Surrogate-model predictions

Task: estimate the surrogate r²SCAN result for diffusion of interstitial B in diamond-cubic C (neutral charge state).
Answer: migration barrier 1.35 eV

Task: estimate the ML-estimated r²SCAN result for In migration by the interstitial mechanism in LaAlO3 (R-3c) (rhombohedral, charge +1).
Answer: migration barrier 1.09 eV

Task: estimate the estimated r²SCAN result for Ga migration by the interstitial mechanism in SiO2 (P3221) (α-quartz, charge +3).
Answer: migration barrier 0.19 eV

Task: estimate the estimated r²SCAN result for diffusion of interstitial W in rhombohedral YOF (3+ charge state).
Answer: migration barrier 1.9 eV

Q: What does ML-estimated r²SCAN give for Ca migration by the interstitial mechanism in BAs (F-43m) (zinc-blende, charge +2)?
A: The migration barrier is 1.82 eV.

Q: What does surrogate r²SCAN give for the Hf–vacancy pair moving on the Ti sublattice in rock-salt TiC?
A: The migration barrier is 4.76 eV.

Q: What does ML-estimated r²SCAN give for diffusion of interstitial Mn in anatase TiO2 (2+ charge state)?
A: The migration barrier is 0.77 eV.

Q: What does ML-estimated r²SCAN give for the In–vacancy pair moving on the Au sublattice in Au?
A: The migration barrier is 0.89 eV.

Task: estimate the estimated r²SCAN result for diffusion of interstitial S in GaN (gallium nitride) (2+ charge state).
Answer: migration barrier 1.36 eV

Task: estimate the ML-predicted r²SCAN result for diffusion of interstitial Pd in GaAs (gallium arsenide) (1+ charge state).
Answer: migration barrier 0.24 eV

Q: What does estimated r²SCAN give for Au migration by the interstitial mechanism in ZrO2 (P42/nmc) (tetragonal, charge -1)?
A: The migration barrier is 1.54 eV.

Q: What does surrogate r²SCAN give for diffusion of interstitial W in polar orthorhombic HfO2 (1+ charge state)?
A: The migration barrier is 2.61 eV.

Q: What does ML-predicted HSE give for diffusion of interstitial F in ordered zinc-blende InGaAs2 (1+ charge state)?
A: The migration barrier is 1.35 eV.

Q: What does ML-predicted r²SCAN give for Se migration by the vacancy mechanism in Ga2O3 (C2/m) (β-phase, on O's site, paired with a vacancy of O, charge +2)?
A: The migration barrier is 2.4 eV.

Q: What does ML-r²SCAN give for diffusion of interstitial Cl in bulk 2H-WS2 (1+ charge state)?
A: The migration barrier is 0.84 eV.

Q: What does ML-r²SCAN give for diffusion of interstitial N in CdTe (cadmium telluride) (1- charge state)?
A: The migration barrier is 0.93 eV.

Task: estimate the ML-HSE result for the Ge–vacancy pair moving on the Be sublattice in wurtzite BeO (neutral charge state).
Answer: migration barrier 2.3 eV

Q: What does surrogate r²SCAN give for As migration by the interstitial mechanism in CaF2 (Fm-3m) (fluorite-type, charge +3)?
A: The migration barrier is 2.05 eV.

Q: What does surrogate HSE give for the Fe–vacancy pair moving on the C sublattice in 3C-SiC (2- charge state)?
A: The migration barrier is 4.82 eV.

Q: What does estimated HSE give for diffusion of interstitial Si in ZnTe (zinc telluride) (2- charge state)?
A: The migration barrier is 0.95 eV.

Task: estimate the surrogate HSE result for the Cr–vacancy pair moving on the Si sublattice in Si (2- charge state).
Answer: migration barrier 1.68 eV

Task: estimate the surrogate r²SCAN result for Hf migration by the interstitial mechanism in ZrSiO4 (I41/amd) (zircon-type, charge +4).
Answer: migration barrier 1.04 eV

Q: What does estimated HSE give for Ge migration by the interstitial mechanism in Si2N2O (Cmc21) (orthorhombic, charge +4)?
A: The migration barrier is 1.3 eV.

Task: estimate the ML-predicted r²SCAN result for In migration by the vacancy mechanism in Ta (Im-3m) (bcc, on Ta's site, paired with a vacancy of Ta).
Answer: migration barrier 0.95 eV